Machine-learning estimates, not calculations

| Crystal | Functional | Remark | Interfacial work of separation [J m-2] |
|---|---|---|---|
| tetragonal InGaAs$_2$ (001) [zincblende (100)] on a rhombohedral LiRhO$_2$ (10-14) substrate | estimated r2SCAN+rVV10 | - | 1.42 |
| orthorhombic Cr$_3$C$_2$ (001) on a hexagonal Co (10-11) substrate | estimated r2SCAN+rVV10 | - | 4.94 |
| Im-3m Nb(100) on F-43m BN(100) | estimated r2SCAN+rVV10 | this method failed a lab check: work of separation | 3.72 |
| B2 TbMg (110) on an orthorhombic FeP$_2$ (101) substrate | estimated r2SCAN+rVV10 | this method failed a lab check: work of separation | 3.21 |
| hexagonal TaSi$_2$ (10-10) on a tetragonal Sn (100) substrate | estimated r2SCAN+rVV10 | - | 2.06 |
| R-3m CaCN2(01-12) on P3221 SiO2(10-10) | estimated r2SCAN+rVV10 | - | 2.26 |
| rhombohedral MoB2-type MoB$_2$ (10−14)/NiAl (110) interface | estimated r2SCAN+rVV10 | this method has passed no lab check, and failed one on pairs that react | 3.23 |
| Pm-3m TiRu(111) on Pmmn TaNi3(001) | estimated r2SCAN+rVV10 | - | 4.37 |
| MoN-terminated δ-MoN-type MoN (11−20)/TiN (001) interface | estimated r2SCAN+rVV10 | this method has passed no lab check, and failed one on pairs that react | 3.25 |
| B2 YAg (110) on a cubic LaCd (100) substrate | estimated r2SCAN+rVV10 | - | 1.74 |
| Fm-3m ScSb(100) on Fm-3m RbI(100) | estimated r2SCAN+rVV10 | this method failed a lab check: work of separation | 0.25 |
| I4/mcm Fe2B(211) on Fd-3m Bi2Ru2O7(100) | estimated r2SCAN+rVV10 | - | 1.58 |
| hexagonal Dy (10-10) on a tetragonal Zr$_3$GeO$_8$ (001) substrate | estimated r2SCAN+rVV10 | this method failed a lab check: work of separation | 3.16 |
| hexagonal Sc$_5$Ge$_3$ (10-10) on a cubic CoAl (100) substrate | estimated r2SCAN+rVV10 | - | 4.77 |
| cubic KMgF$_3$ (100) on a trigonal MgO$_2$H$_2$ (0001) substrate | estimated r2SCAN+rVV10 | - | 0.38 |
| pyrite-type CuS$_2$ (100) on an anti-PbCl2-type Cs$_2$S (001) substrate | estimated r2SCAN+rVV10 | this method failed a lab check: work of separation | 0.55 |
| Fm-3m Al(111) on R-3m RbLaO2(0001) | estimated r2SCAN+rVV10 | this method failed a lab check: work of separation | 0.32 |
| rock-salt TbAs (100) on a cubic Pd$_{13}$Te$_3$ (100) substrate | estimated r2SCAN+rVV10 | - | 2.1 |
| cubic ScAl$_3$ (110) on a η′-Cu$_6$Sn$_5$ (100) substrate | estimated r2SCAN+rVV10 | - | 2.25 |
| calcite-type CaCO$_3$ (10−14)/Y (0001) interface | estimated r2SCAN+rVV10 | this method failed a lab check: a work of adhesion's change between two substrates | 1 |
| α-Ta (100) on a cubic LaMg (110) substrate | estimated r2SCAN+rVV10 | - | 2.75 |
| cubic RbAu (100) on a tetragonal CdSnP$_2$ (100) substrate | estimated r2SCAN+rVV10 | - | 1.18 |
| C2/m Nb6C5(110) on I41/amd Mg2NF(101) | estimated r2SCAN+rVV10 | this method failed a lab check: work of separation | 1.43 |
| L21 Co$_2$MnSn (100) on an orthorhombic FeAl$_3$Si$_2$ (001) substrate | estimated r2SCAN+rVV10 | - | 4.57 |
| cubic ZrB$_{12}$ (100) on a tetragonal Zr$_3$GeO$_8$ (001) substrate | estimated r2SCAN+rVV10 | this method failed a lab check: work of separation | 2.41 |
| hexagonal Nb$_2$AlC (0001) on a hexagonal Pd$_2$Si (0001) substrate | estimated r2SCAN+rVV10 | - | 4.38 |
| scheelite-type SrZnF$_4$ (001) on an orthorhombic Sb$_2$S$_3$ (100) substrate | estimated r2SCAN+rVV10 | - | 0.28 |
| tetragonal WSi$_2$ (101) on a cubic KBr (100) substrate | estimated r2SCAN+rVV10 | this method failed a lab check: work of separation | 0.35 |
| P6/mmm ScB2(0001) on P6/mmm TiB2(10-11) | estimated r2SCAN+rVV10 | - | 4.79 |
| hexagonal Tm (0001) on a hexagonal BaAgP (0001) substrate | estimated r2SCAN+rVV10 | this method failed a lab check: work of separation | 1.26 |
| fcc Cu (111) on a cubic Fe$_4$N (110) substrate | estimated r2SCAN+rVV10 | - | 3.19 |
| tetragonal CrO$_2$ (110) on a monoclinic CuAl (11-2) substrate | estimated r2SCAN+rVV10 | - | 2.41 |